Machine-learning estimates, not calculations

We ran ML-estimated r2SCAN+rVV10 on Pm-3m FeRh(110) on Pm-3m Sc3InN(110) and found that its work of separation (WoS) is 2.4 J/m².
When LuRh$_2$(110) [Fd-3m]/B$_{13}$C$_2$(01-12) [R-3m] is calculated with ML-estimated r2SCAN+rVV10, the work of separation (WoS) is 4.28 J/m².